Approximate values: calculated results with some random noise added.

Turning to the AlN/GaN(0001) interface, the approximate DFT-r2SCAN conduction band step from GaN to AlN amounts to about 1.53 eV.
With approximate DFT-HSE06, the conduction band step from GaAs to Al0.5Ga0.5As for the interface of Al0.5Ga0.5As on GaAs(001) is about 0.24 eV.
[approximate DFT-r2SCAN] The conduction band step from Si to Si0.5Ge0.5 for the Si0.5Ge0.5/Si(110) heterointerface (remark: the alloy is an ordered stand-in) is 0.0 eV.
Estimated conduction band step from GaAs to Al0.5Ga0.5As for the Al0.5Ga0.5As/GaAs(001) interface (approximate DFT-r2SCAN): about 0.25 eV.
For the interface of Ge on Si(111), the conduction band step from Si to Ge expected from approximate DFT-r2SCAN is about 0.26 eV.
According to approximate DFT-r2SCAN, the conduction band step from GaAs to In0.5Ga0.5P for the In0.5Ga0.5P/GaAs(001) interface equals 0.27 eV.
In approximate DFT-r2SCAN, the conduction band step from GaAs to Al0.25Ga0.75As associated with the Al0.25Ga0.75As/GaAs(001) interface is 0.35 eV.
The conduction band step from GaAs to AlAs obtained with approximate DFT-r2SCAN for the interface of AlAs on GaAs(001) is about 0.36 eV.
